Rough figures, taken from calculations and perturbed at random

{"compound": "β-Ga2O3", "space_group": "C2/m", "system": "In on Ga's site next to N on O's site", "method": "approximate HSE06", "pair binding energy ((In_Ga-N_O)[+1] formed from In_Ga[0] + N_O[+1], positive = bound) [eV]": -0.57}
{"compound": "monoclinic ZrO2", "space_group": "P21/c", "system": "N on O's site next to Sc on Zr's site", "method": "approximate HSE06", "remark": "N_O–Sc_Zr(0) is lower with its parts further apart", "pair binding energy (neutral defects, positive = bound) [eV]": 1.77}
{"compound": "sinoite (disilicon dinitride oxide)", "system": "complex of nitrogen on the oxygen site and carbon at the nitrogen position", "method": "approximate HSE06", "pair binding energy ((C_N-N_O)[+2] formed from C_N[+1] + N_O[+1], positive = bound) [eV]": 1.18}
{"compound": "gallium nitride", "system": "complex of the beryllium interstitial and arsenic at the nitrogen position", "method": "approximate HSE06", "pair binding energy ((As_N-Beᵢ)[+2] formed from As_N[0] + Beᵢ[+2], positive = bound) [eV]": 0.16}